1. TiFe2 on AlAs(001): ML-DFT-r2SCAN areal energy density of the interface 1.92 J/m²
2. orthorhombic Ga2Y3Zn9 (Immm): ML-DFT-r2SCAN enthalpy of formation -0.41 eV per atom
3. Rb3KHf2O6 (Pmc21): ML-DFT-r2SCAN ε∞ (r2SCAN) 3.06
4. tetragonal AgCaInS3 (P4/mmm): ML-DFT-r2SCAN enthalpy of formation -1.06 eV per atom